Surrogate-model predictions

Nb (110) [Im-3m] grown on SrPd<sub>2</sub> (111) [Fd-3m] / ML-r2SCAN+rVV10 / work per unit area to separate the interface into two free surfaces 2.4 J m-2
Sc<sub>4</sub>C<sub>3</sub> (110) [I-43d] grown on In<sub>2</sub>Ge<sub>2</sub>O<sub>7</sub> (110) [C2/m] / ML-r2SCAN+rVV10 / work per unit area to separate the interface into two free surfaces 3.4 J m-2